About these data: all values are estimated by a machine-learned model of the named method and are neither calculated nor measured. Some random noise has been added.

Estimated HSE06 neutral-state binding energy for Pd at an interstitial site and the Pd interstitial in adjacent positions in the diamond lattice: 4.0 eV.
Our estimated HSE06 estimate of the pairwise binding energy for the nearest-neighbour configuration of the Ta-on-La substitution and a single Bi atom replacing O in LaAlO3 (R-3c) (remark: all defects neutral) is 5.7 eV.
The estimated HSE06 functional places the binding energy (cost of moving the two defects far apart, all species neutral) for the O vacancy immediately neighbouring one Ni atom in place of a host Ti atom in rutile TiO2 at about 3.5 eV.
Within estimated HSE06, the pair binding strength (energy by which the neutral pair lies below its separate neutral constituents) for the nearest-neighbour pair of Sn substituting for Ca and N at a site normally held by F in CaF2 (Fm-3m) comes to 5.81 eV.
With estimated HSE06, the binding energy (neutral pair relative to its separate neutral parts, positive if bound) for an extra Co atom between lattice sites in the first coordination shell of an extra Sc atom between lattice sites in bixbyite In2O3 is -0.3 eV.
In the case of a vacant Ti site and the Na-on-Ti substitution side by side in TiO2 (I41/amd), the complex binding energy (sum of the two neutral formation energies minus that of the neutral pair) from estimated HSE06 is 0.12 eV.
We report the estimated HSE06 neutral-state binding energy for a single Nb interstitial as a nearest neighbour of one O atom in an interstitial position in quartz-type GeO2 as 5.5 eV.
For the Cl-on-O substitution next to substitutional Cl on the O site in SrTiO3, the pair binding energy (neutral charge states, negative if unbound) expected from estimated HSE06 is 0.0 eV.
The predicted pair binding energy (neutral charge states, negative if unbound) for a single Ta interstitial as a nearest neighbour of H on the O sublattice in quartz-type GeO2, using estimated HSE06, is about 0.7 eV.
